Estimated by a model fitted to DFT

P6/mmm NbB₂ (101̄1) on an I4̄2d ZnSnP₂ (100) substrate; ML-estimated r2SCAN+rVV10 (remark: this method failed a lab check: work of separation); ideal work of separation 1.29 J/m^2
I4̄2d MgSiAs₂ (101) on an Im3̄ IrAs₃ (100) substrate; ML-estimated r2SCAN+rVV10; ideal work of separation 1.26 J/m^2
P4/mbm Hf3Si2(100) on Cmc21 Gd3GaO6(110); ML-estimated r2SCAN+rVV10 (remark: this method failed a lab check: work of separation); ideal work of separation 2.24 J/m^2
Pm-3m RuAl(110) on Pm-3m CoAl(110); ML-estimated r2SCAN+rVV10; ideal work of separation 4.19 J/m^2
P4132 Mo3Al2C(100) on P6/mmm YB2(10-11); ML-estimated r2SCAN+rVV10; ideal work of separation 4.14 J/m^2
R32 Ni₃Se₂ (101̄1) on a Fm3̄m Cu (111) substrate; ML-estimated r2SCAN+rVV10; ideal work of separation 1.86 J/m^2
Pm3̄m LaPb₃ (111) on a P3̄m1 PtTe₂ (0001) substrate; ML-estimated r2SCAN+rVV10; ideal work of separation 0.86 J/m^2
P6̄2m CaAgAs (101̄0) on a R3̄m LaCuO₂ (011̄2) substrate; ML-estimated r2SCAN+rVV10; ideal work of separation 1.07 J/m^2
P6₂22 NbGe₂ (101̄1) on an I4/mmm TiGa₃ (112) substrate; ML-estimated r2SCAN+rVV10; ideal work of separation 2.37 J/m^2
P2₁/c Ba₂TiO₄ (001) on a Fm3̄m NaCl (100) substrate; ML-estimated r2SCAN+rVV10; ideal work of separation 0.56 J/m^2
P2₁/m ZrTe₃ (101̄) on a P6₃/mmc Zn (0001) substrate; ML-estimated r2SCAN+rVV10; ideal work of separation 0.66 J/m^2
Al₃Sc (111)/ZrO2-terminated BaZrO₃ (001) stack; ML-estimated r2SCAN+rVV10 (remark: this method failed a lab check: a work of adhesion's change between two substrates); ideal work of separation 1.13 J/m^2
Pm3̄m CsCl (110) on a Pm3̄m CsPbBr₃ (100) substrate; ML-estimated r2SCAN+rVV10; ideal work of separation 0.44 J/m^2
P2/c ZnWO₄ (110) on an I4/mmm Ba₂ZnN₂ (110) substrate; ML-estimated r2SCAN+rVV10; ideal work of separation 1.71 J/m^2
Fdd2 PdF₄ (100) on a Fm3̄m SrCl₂ (111) substrate; ML-estimated r2SCAN+rVV10; ideal work of separation 0.99 J/m^2
I4̄2d CuAlTe₂ (110) on an I4mm Pb₂ZrTiO₆ (100) [perovskite (110)] substrate; ML-estimated r2SCAN+rVV10; ideal work of separation 0.89 J/m^2
Cmcm YGe(010) on Fddd SrN6(011); ML-estimated r2SCAN+rVV10 (remark: this method failed a lab check: work of separation); ideal work of separation 0.91 J/m^2
Pm-3m HoRh(111) on P63/mmc MnTe(0001); ML-estimated r2SCAN+rVV10 (remark: this method failed a lab check: work of separation); ideal work of separation 1.94 J/m^2
Fd3̄m YIr₂ (100) on a P6̄m2 TaN (101̄1) substrate; ML-estimated r2SCAN+rVV10; ideal work of separation 4.01 J/m^2
P6₃mc BeO (0001)A on a F4̄3m CdTe (111)A substrate; ML-estimated r2SCAN+rVV10; ideal work of separation 0.52 J/m^2
Fm3̄m Al (100) on a R3̄m NaRhO₂ (101̄4) substrate; ML-estimated r2SCAN+rVV10 (remark: this method failed a lab check: work of separation); ideal work of separation 2.24 J/m^2
TiAl (101)/NaTaO₃ (120) stack; ML-estimated r2SCAN+rVV10 (remark: this method failed a lab check: a work of adhesion's change between two substrates); ideal work of separation 1.63 J/m^2
P4₂/mnm Ti₂N (110) on a Fm3̄m ErSb (100) substrate; ML-estimated r2SCAN+rVV10; ideal work of separation 2.45 J/m^2
Fm3̄m Mg₂Ge (110) on a Fm3̄m RbCl (100) substrate; ML-estimated r2SCAN+rVV10; ideal work of separation 0.34 J/m^2
Pb(001) on ZrSi2(001) (C49 structure); ML-estimated r2SCAN+rVV10 (remark: this method has passed no lab check, and failed one on pairs that react); ideal work of separation 1.17 J/m^2
Cmcm InVO₄ (010) on a P3̄m1 MgBr₂ (0001) substrate; ML-estimated r2SCAN+rVV10; ideal work of separation 0.17 J/m^2
Pm3̄n Nb₃Au (100) on a Fm3̄m KF (100) substrate; ML-estimated r2SCAN+rVV10 (remark: this method failed a lab check: work of separation); ideal work of separation 0.94 J/m^2
Im3̄m Na (110) on a Fm3̄m NdTe (100) substrate; ML-estimated r2SCAN+rVV10; ideal work of separation 0.49 J/m^2
P63/mmc TaS2(0001) on P-3m1 SrZn2P2(0001); ML-estimated r2SCAN+rVV10 (remark: this method failed a lab check: work of separation); ideal work of separation 0.55 J/m^2
P6₃/mmc Ti (0001) on a P2₁3 RuGe (100) substrate; ML-estimated r2SCAN+rVV10 (remark: this method failed a lab check: work of separation); ideal work of separation 4.75 J/m^2
Pnnm RuSb₂ (110) on a F4̄3m BN (110) substrate; ML-estimated r2SCAN+rVV10; ideal work of separation 0.51 J/m^2
P6₃/mmc Co (0001) on a Fm3̄m PrH₂ (111) substrate; ML-estimated r2SCAN+rVV10; ideal work of separation 2.77 J/m^2